As1 Si2 Y5 in I4/mcm, #140; ML-DFT (r2SCAN); best-axis ρλ 28.6 ×10⁻¹⁶ Ω m²
Ca3Rh4As in I4/mmm; ML-DFT (r2SCAN); best-axis ρλ 16.7 ×10⁻¹⁶ Ω m²
Au3 Y4 Zn1 in Pmm2, #25; ML-DFT (r2SCAN); best-axis ρλ 13.2 ×10⁻¹⁶ Ω m²
GdSi3Sn2Pd4 in P4/mbm; ML-DFT (r2SCAN); best-axis ρλ 14.9 ×10⁻¹⁶ Ω m²